These calculated values have been blurred a little, so none is exact

Calculations on Be occupying one Al site directly beside one Y atom in place of a host Al atom in wurtzite AlN (P63mc) with approximate HSE06 yield a fixed-charge binding energy for Be_Al(0) + Y_Al(0) → Be_Al–Y_Al(0) of 0.21 eV. With approximate r2SCAN, we obtain for the +2 state of Ca interstitial in rutile TiO2 (remark: The test that the top is a first-order saddle didn't settle) an energy barrier for diffusion (excluding formation) (along [0 0 1]) of 0.79 eV.